Surrogate-model predictions

With surrogate r2SCAN+rVV10, we obtain for cubic YSe(100)/hexagonal MoS2(0001) (remark: this method failed a lab check: work of separation) a work of separation of 0.9 J/m².
Calculations on tetragonal PdHg(111)/tetragonal TiAl3(101) with surrogate r2SCAN+rVV10 yield a work of separation of 3.4 J/m².
With surrogate r2SCAN+rVV10, we obtain for hexagonal Nb4AlC3(0001)/hexagonal Co(0001) a work of separation of 4.6 J/m².
Calculations on hexagonal Pd2Si(0001)/cubic CoSi(111) with surrogate r2SCAN+rVV10 yield a work of separation of 4.4 J/m².
Calculations on Fm-3m Rh(111) on Pm-3m SrHg(111) with surrogate r2SCAN+rVV10 yield a work of separation of 2.6 J/m².
With surrogate r2SCAN+rVV10, we obtain for P4132 Nb3Al2C(100) on P42/mnm MoO2(001) a work of separation of 3.4 J/m².
With surrogate r2SCAN+rVV10, we obtain for orthorhombic Ti9Se2(010)/cubic Mg2Sn(110) (remark: this method failed a lab check: work of separation) a work of separation of 1.6 J/m².
Calculations on hexagonal WC(10-10)/bcc Na(100) with surrogate r2SCAN+rVV10 yield a work of separation of 1.5 J/m².
Calculations on cubic VN(100)/A15 Nb3Au(100) with surrogate r2SCAN+rVV10 yield a work of separation of 2.7 J/m².
With surrogate r2SCAN+rVV10, we obtain for orthorhombic PtGe(001)/trigonal MgI2(0001) (remark: this method failed a lab check: work of separation) a work of separation of 0.2 J/m².
With surrogate r2SCAN+rVV10, we obtain for cubic ScAl3(110)/orthorhombic LaGaO3(001) (remark: this method failed a lab check: work of separation) a work of separation of 2.1 J/m².
Calculations on CsCl-type TbZn(100)/γ′-Cu3Al(001) with surrogate r2SCAN+rVV10 yield a work of separation of 3 J/m².
With surrogate r2SCAN+rVV10, we obtain for P4/mmm TiAl(110) on P4/nmm SnO(001) (remark: this method failed a lab check: work of separation) a work of separation of 1 J/m².
Calculations on rock-salt LuN(100)/rhombohedral NaYS2(10-11) with surrogate r2SCAN+rVV10 yield a work of separation of 0.6 J/m².
Calculations on monoclinic CaGa4O7(100)/tetragonal ZnF2(101) with surrogate r2SCAN+rVV10 yield a work of separation of 1.5 J/m².
With surrogate r2SCAN+rVV10, we obtain for Sr(001) on O-ended PtCoO2(0001) (delafossite structure) (remark: this method has passed no lab check, and failed one on pairs that react) a work of separation of 4.4 J/m².
Calculations on tetragonal ZnSnP2(110)/orthorhombic SrSnO3(001) with surrogate r2SCAN+rVV10 yield a work of separation of 1.4 J/m².
With surrogate r2SCAN+rVV10, we obtain for Pm-3m TbMg(100) on Pm-3n Nb3Pt(110) a work of separation of 3.6 J/m².
Calculations on tetragonal Hf2Si(001)/C15 YRh2(111) with surrogate r2SCAN+rVV10 yield a work of separation of 4 J/m².
Calculations on tetragonal CrO2(100)/hexagonal TaB2(10-11) with surrogate r2SCAN+rVV10 yield a work of separation of 2.2 J/m².
Calculations on cubic Rb2TeCl6(111)/cubic K2SnCl6(111) with surrogate r2SCAN+rVV10 yield a work of separation of 0.3 J/m².
Calculations on bcc V(110)/cubic FeCo(110) with surrogate r2SCAN+rVV10 yield a work of separation of 5.6 J/m².
With surrogate r2SCAN+rVV10, we obtain for Fm-3m NbN(100) on I4/mmm La2BiO2(103) a work of separation of 1.4 J/m².
Calculations on cubic LaTe(100)/tetragonal Zr9S2(001) with surrogate r2SCAN+rVV10 yield a work of separation of 1.6 J/m².
With surrogate r2SCAN+rVV10, we obtain for the interface between Ca(001) and MgCO3(10−14) (remark: this method failed a lab check: a work of adhesion's change between two substrates) a work of separation of 0.7 J/m².
Calculations on hexagonal WC(10-10)/cubic BaSe(100) with surrogate r2SCAN+rVV10 (remark: this method failed a lab check: work of separation) yield a work of separation of 0.8 J/m².
Calculations on bcc Ta(100)/hexagonal Tm(0001) with surrogate r2SCAN+rVV10 yield a work of separation of 3.3 J/m².
Calculations on orthorhombic HfSi2(010)/cubic C(111) with surrogate r2SCAN+rVV10 (remark: this method failed a lab check: work of separation) yield a work of separation of 5 J/m².
Calculations on P42/mnm IrO2(101) on Pbam Y4C5(110) with surrogate r2SCAN+rVV10 yield a work of separation of 3.2 J/m².
With surrogate r2SCAN+rVV10, we obtain for hexagonal Nb3S4(11-20)/tetragonal Ta2Se(001) a work of separation of 0.5 J/m².
Calculations on hexagonal Ni3N(11-21)/orthorhombic TlF3(010) with surrogate r2SCAN+rVV10 (remark: this method failed a lab check: work of separation) yield a work of separation of 1.9 J/m².
Calculations on the interface between Au(001) and MgCO3(10−14) with surrogate r2SCAN+rVV10 (remark: this method failed a lab check: a work of adhesion's change between two substrates) yield a work of separation of 0.5 J/m².